These calculated values have been blurred a little, so none is exact

1. monoclinic hafnium(IV) oxide, sulfur–vacancy complex (S_O–V_O): approximate HSE06 (remark: S_O–v_O(+8) is lower with its parts further apart; S_O–v_O(+8) has rearranged away from the named sites; S_O–v_O(+8) may not be converged; S_O–v_O(+6) is lower with its parts further apart; S_O–v_O(+6) has rearranged away from the named sites; S_O–v_O(+6) may not be converged; the host may rearrange around S_O–v_O(+6); the host may rearrange around S_O–v_O(+8); a level of S_O–v_O may be missing) transition level above valence band (+8/+6) 0.5 eV